Estimated by a model fitted to DFT

erbium (10-10)/strontium hydride chloride (001) stack by ML-predicted r2SCAN+rVV10 (remark: this method failed a lab check: work of separation) => work per unit area to separate the interface into two free surfaces 0.49 J/m^2
TbHg (111)/Nb<sub>5</sub>Ge<sub>3</sub> (110) stack by ML-predicted r2SCAN+rVV10 => work per unit area to separate the interface into two free surfaces 3.07 J/m^2
platinum (111)/Ba<sub>2</sub>OTe (001) stack by ML-predicted r2SCAN+rVV10 (remark: this method failed a lab check: work of separation) => work per unit area to separate the interface into two free surfaces 1.33 J/m^2
TmIn<sub>3</sub> (110)/lanthanum hafnate (110) stack by ML-predicted r2SCAN+rVV10 (remark: this method failed a lab check: work of separation) => work per unit area to separate the interface into two free surfaces 0.99 J/m^2